These calculated values have been blurred a little, so none is exact

Q: What does approximate hybrid DFT (HSE06) give for Ar migration by the interstitial mechanism in GaP (space group F-43m) (zinc-blende, charge 0)?
A: The 3D migration energy barrier E_m is 0.73 eV.

Task: estimate the approximate DFT (r2SCAN) result for Fe migration by the interstitial mechanism in BN (space group F-43m) (zinc-blende, charge +2) (remark: At the highest saddle the closed shell isn't the lowest electronic state).
Answer: 3D migration energy barrier E_m 3.58 eV

Task: estimate the approximate DFT (r2SCAN) result for vacancy-assisted diffusion of substitutional Zn on Ta sites in rocksalt TaC (remark: The lowest form has the vacancy as far from the guest as the definition allows, so they may repel, and be kept together only by the definition).
Answer: 3D migration energy barrier E_m 4.51 eV

Q: What does approximate DFT (r2SCAN) give for Ru diffusing interstitially in zincblende ZnSe (doubly positive) (remark: The program warned of excitonic_instability at the lowest form or on the highest hop, so an electronic state may not be the lowest; At the highest saddle the closed shell isn't the lowest electronic state; If the spin changes on the way, to 2 unpaired electrons, the barrier in r2SCAN in the smaller cell could be as low as 1.50 eV; If the spin changes on the way, to 4 unpaired electrons, the barrier in r2SCAN could be as low as 1.34 eV)?
A: The 3D migration energy barrier E_m is 2.12 eV.

Q: What does approximate DFT (r2SCAN) give for Ru diffusing interstitially in hexagonal La₂O₃ (doubly positive) (remark: If the spin changes on the way, to 2 unpaired electrons, the barrier in r2SCAN could be as low as 2.71 eV; If the spin changes on the way, to 2 unpaired electrons, the barrier in HSE06 could be as low as 2.69 eV)?
A: The migration barrier in the (0 0 1) plane is 3.01 eV.

Task: estimate the approximate DFT (r2SCAN) result for F migration by the vacancy mechanism in ZnO (space group P63mc) (wurtzite, on O's site, paired with a vacancy of O, charge +1).
Answer: migration barrier in the (0 0 1) plane 1.96 eV

Task: estimate the approximate DFT (r2SCAN) result for Ag diffusing interstitially in diamond-cubic C (singly positive).
Answer: 3D migration energy barrier E_m 3.95 eV

Q: What does approximate DFT (r2SCAN) give for Au migration by the vacancy mechanism in Pt (space group Fm-3m) (fcc, on Pt's site, paired with a vacancy of Pt)?
A: The 3D migration energy barrier E_m is 1.59 eV.

Task: estimate the approximate DFT (r2SCAN) result for Ta migration by the interstitial mechanism in GaN (space group P63mc) (wurtzite, charge +3) (remark: In r2SCAN a form with the displaced host atom further from the guest, or the host further rearranged, lies up to 0.2 eV below the lowest compact form).
Answer: migration barrier in the (0 0 1) plane 1.14 eV

Task: estimate the approximate DFT (r2SCAN) result for Ge migration by the interstitial mechanism in YF3 (space group Pnma) (orthorhombic, charge 0).
Answer: migration barrier along [0 1 0] 0.93 eV

Q: What does approximate hybrid DFT (HSE06) give for vacancy-assisted diffusion of substitutional Al on Zr sites in monoclinic ZrO₂ (net charge -5) (remark: The guest and the vacancy have formal charges of one sign, so they may repel, and be kept together only by the definition)?
A: The migration barrier along [0 0 1] is 1.79 eV.

Task: estimate the approximate DFT (r2SCAN) result for Ni diffusing interstitially in corundum Al₂O₃ (net charge 0).
Answer: 3D migration energy barrier E_m 1.81 eV

Task: estimate the approximate hybrid DFT (HSE06) result for Mo diffusing interstitially in diamond-cubic Ge (net charge 0) (remark: At the highest saddle the closed shell isn't the lowest electronic state; If the spin changes on the way, to 2 unpaired electrons, the barrier in r2SCAN in the smaller cell could be as low as 0.80 eV; If the spin changes on the way, to 4 unpaired electrons, the barrier in r2SCAN could be as low as 0.80 eV; If the spin changes on the way, to 4 unpaired electrons, the barrier in HSE06 could be as low as 0.87 eV).
Answer: 3D migration energy barrier E_m 1.49 eV

Task: estimate the approximate DFT (r2SCAN) result for Sn diffusing interstitially in ordered zincblende In₀.₅Ga₀.₅As (doubly positive) (remark: In r2SCAN a form with the displaced host atom further from the guest, or the host further rearranged, lies up to 0.1 eV below the lowest compact form).
Answer: migration barrier in the (0 0 1) plane 0.5 eV

Task: estimate the approximate hybrid DFT (HSE06) result for vacancy-assisted diffusion of substitutional Sn on Si sites in 3C-SiC (singly positive, unpaired electrons: 1).
Answer: 3D migration energy barrier E_m 7.77 eV

Q: What does approximate DFT (r2SCAN) give for vacancy-assisted diffusion of substitutional Au on Mo sites in bcc Mo?
A: The 3D migration energy barrier E_m is 2.11 eV.

Task: estimate the approximate hybrid DFT (HSE06) result for Ag migration by the interstitial mechanism in TiO2 (space group I41/amd) (anatase, charge +1).
Answer: 3D migration energy barrier E_m 0.81 eV